These calculated values have been blurred a little, so none is exact

[approximate DFT-r2SCAN] BN (F-43m), Ga migration by the vacancy mechanism, zinc-blende, on B's site, paired with a vacancy of B, charge -3: migration energy (Em) for three-dimensional transport = 3.28 eV
[approximate DFT-HSE06] zincblende gallium antimonide, migration of the Be interstitial, 2+ charge state (remark: r2SCAN's barrier changed by +0.40 eV from the smaller supercell to the larger, so it may not be converged in the cell's size): migration energy (Em) for three-dimensional transport = 0.31 eV
[approximate DFT-r2SCAN] ZnS (F-43m), Al migration by the interstitial mechanism, zinc-blende, charge +3 (remark: In r2SCAN a form with the displaced host atom further from the guest, or the host further rearranged, lies up to 0.3 eV below the lowest compact form): migration energy (Em) for three-dimensional transport = 2.33 eV
[approximate DFT-HSE06] GaAs (F-43m), Ag migration by the interstitial mechanism, zinc-blende, charge +1: migration energy (Em) for three-dimensional transport = 0.16 eV
[approximate DFT-r2SCAN] InGaAs2 (P-4m2), S migration by the vacancy mechanism, ordered zinc-blende, on As's site, paired with a vacancy of As, charge +2 (remark: The search reached its limit of time before it had tried every likely hop, so a lower path is likelier than usual; The guest and the vacancy have formal charges of one sign, so they may repel, and be kept together only by the definition): [0 1 0] migration barrier = 2.31 eV
[approximate DFT-r2SCAN] diamond-cubic carbon, migration of the As interstitial, 1+ charge state, unpaired electrons: 2 (remark: If the spin changes on the way, to 0 unpaired electrons, the barrier in r2SCAN could be as low as 7.98 eV; If the spin changes on the way, to 0 unpaired electrons, the barrier in HSE06 could be as low as 7.86 eV): migration energy (Em) for three-dimensional transport = 8.57 eV
[approximate DFT-r2SCAN] anatase titanium dioxide, migration of the Mo interstitial, 4+ charge state (remark: If the spin changes on the way, to 2 unpaired electrons, the barrier in r2SCAN could be as low as 1.45 eV; If the spin changes on the way, to 2 unpaired electrons, the barrier in HSE06 could be as low as 1.45 eV): migration energy (Em) for three-dimensional transport = 1.49 eV
[approximate DFT-HSE06] zincblende cadmium telluride, diffusion of the Mg_Cd-V_Cd complex, 2- charge state: migration energy (Em) for three-dimensional transport = 0.87 eV
[approximate DFT-r2SCAN] Y2O3 (Ia-3), W migration by the interstitial mechanism, bixbyite, charge +2, unpaired electrons: 2: migration energy (Em) for three-dimensional transport = 2.8 eV
[approximate DFT-HSE06] zincblende boron arsenide, migration of the Sn interstitial, neutral charge state: migration energy (Em) for three-dimensional transport = 2.74 eV
[approximate DFT-r2SCAN] Si2N2O (Cmc21), Cr migration by the interstitial mechanism, orthorhombic, charge +1, unpaired electrons: 5: [0 0 1] migration barrier = 0.5 eV
[approximate DFT-HSE06] Sc2O3 (Ia-3), N migration by the vacancy mechanism, bixbyite, on O's site, paired with a vacancy of O, charge +1: migration energy (Em) for three-dimensional transport = 1.2 eV
[approximate DFT-r2SCAN] zincblende gallium phosphide, diffusion of the Ca_Ga-V_Ga complex, 4- charge state (remark: The guest and the vacancy have formal charges of one sign, so they may repel, and be kept together only by the definition; The r2SCAN search in 216 sites also met a path whose top is at only about 1.9 eV): migration energy (Em) for three-dimensional transport = 2.23 eV
[approximate DFT-HSE06] rhombohedral lanthanum aluminate, migration of the Br interstitial, 1+ charge state: migration energy (Em) for three-dimensional transport = 2.09 eV
[approximate DFT-r2SCAN] zincblende zinc telluride, migration of the He interstitial, neutral charge state: migration energy (Em) for three-dimensional transport = 0.27 eV
[approximate DFT-r2SCAN] monoclinic hafnium oxide, migration of the Na interstitial, 1+ charge state: migration barrier in the (-1 0 2) plane = 2.52 eV
[approximate DFT-HSE06] monoclinic zirconia, diffusion of the N_O-V_O complex, 1- charge state: [0 1 0] migration barrier = 2.73 eV
[approximate DFT-r2SCAN] AlAs (F-43m), C migration by the interstitial mechanism, zinc-blende, charge 0, unpaired electrons: 2 (remark: The search reached its limit of time before it had tried every likely hop, so a lower path is likelier than usual; If the spin changes on the way, to 0 unpaired electrons, the barrier in r2SCAN could be as low as 0.93 eV; If the spin changes on the way, to 0 unpaired electrons, the barrier in HSE06 could be as low as 0.80 eV): migration energy (Em) for three-dimensional transport = 1.6 eV
[approximate DFT-r2SCAN] bulk 2H-molybdenum disulfide, migration of the As interstitial, neutral charge state, unpaired electrons: 1 (remark: r2SCAN's barrier changed by -0.16 eV from the smaller supercell to the larger, so it may not be converged in the cell's size; By r2SCAN's final energies the form with 3 unpaired electrons is 0.04 eV lower, but its own barrier failed a test): migration barrier in the (0 0 1) plane = 0.08 eV
[approximate DFT-HSE06] 4H-silicon carbide, migration of the Ta interstitial, neutral charge state, unpaired electrons: 1: migration barrier in the (0 0 1) plane = 1.78 eV
[approximate DFT-r2SCAN] GeO2 (P42/mnm), Cr migration by the interstitial mechanism, rutile, charge +3, unpaired electrons: 3: [1 0 0] migration barrier = 1.49 eV
[approximate DFT-r2SCAN] zincblende indium phosphide, migration of the S interstitial, neutral charge state: migration energy (Em) for three-dimensional transport = 0.85 eV
[approximate DFT-r2SCAN] wurtzite zinc oxide, diffusion of the Ga_Zn-V_Zn complex, 1- charge state: migration barrier in the (0 0 1) plane = 1.77 eV
[approximate DFT-r2SCAN] Ti (P63/mmc), Nb migration by the vacancy mechanism, hcp, on Ti's site, paired with a vacancy of Ti: migration barrier in the (0 0 1) plane = 0.02 eV